Estimated by a model fitted to DFT

## cubic HoTe(100) on a cubic YSe(100) substrate
ML-estimated r2SCAN+rVV10 results
work of interfacial separation: 0.6 J/m²

## tetragonal PdHg(111) on a trigonal Si3N4(10-10) substrate
ML-estimated r2SCAN+rVV10 results
remark: this method failed a lab check: work of separation
work of interfacial separation: 1.8 J/m²

## cubic AuZn(100) on a cubic Nb3Ge(100) substrate
ML-estimated r2SCAN+rVV10 results
work of interfacial separation: 3.5 J/m²

## rhombohedral PdCoO2(0001) on a cubic GdSb(100) substrate
ML-estimated r2SCAN+rVV10 results
work of interfacial separation: 3.5 J/m²

## tetragonal MoO2(100) on a cubic Fe3Al(100) substrate
ML-estimated r2SCAN+rVV10 results
work of interfacial separation: 2.9 J/m²

## orthorhombic SrRuO3(010) on a hexagonal Ta2AlC(0001) substrate
ML-estimated r2SCAN+rVV10 results
work of interfacial separation: 4.9 J/m²

## rhombohedral LiPb(10-11) on a tetragonal CuGaS2(101) substrate
ML-estimated r2SCAN+rVV10 results
remark: this method failed a lab check: work of separation
work of interfacial separation: 1.3 J/m²

## P4/mmm TaRu(101) on Pm-3m PrHg(110)
ML-estimated r2SCAN+rVV10 results
work of interfacial separation: 2.8 J/m²

## monoclinic TaTe2(20-1) on a trigonal Ta2C(01-11) substrate
ML-estimated r2SCAN+rVV10 results
work of interfacial separation: 1.4 J/m²

## TaN(10-10) (P-62m) on a rhombohedral Mo3Te4(01-12) substrate
ML-estimated r2SCAN+rVV10 results
work of interfacial separation: 1.5 J/m²

## Pm-3n W(111) on Pm-3n Mo3Si(111)
ML-estimated r2SCAN+rVV10 results
work of interfacial separation: 6.4 J/m²

## Pm-3m NiAl(110) on I4/mmm TiH2(101)
ML-estimated r2SCAN+rVV10 results
work of interfacial separation: 2.2 J/m²

## Nb(110) coating on YTaO4(−111)
ML-estimated r2SCAN+rVV10 results
remark: this method failed a lab check: a work of adhesion's change between two substrates
work of separation (WoS): 1.8 J/m²

## cubic PbS(111) on a cubic AlAs(111)A substrate
ML-estimated r2SCAN+rVV10 results
work of interfacial separation: 0.6 J/m²

## cubic PrPt2(110) on an orthorhombic LaScO3(100) substrate
ML-estimated r2SCAN+rVV10 results
remark: this method failed a lab check: work of separation
work of interfacial separation: 1.8 J/m²

## cubic Nb3Pt(111) on a hexagonal LaSeF(0001) substrate
ML-estimated r2SCAN+rVV10 results
remark: this method failed a lab check: work of separation
work of interfacial separation: 1.4 J/m²